Surrogate-model predictions

| Crystal | Space group | System | Theory | Result |
|---|---|---|---|---|
| InP | F-43m | vacancy-mediated Al diffusion, zinc-blende, on In's site, paired with a vacancy of In, charge -3 | surrogate r2SCAN | long-range migration barrier 2.26 eV |
| SiC | - | mobile interstitial N in the -2 charge state, 4H | estimated r2SCAN | diffusion barrier 2.45 eV |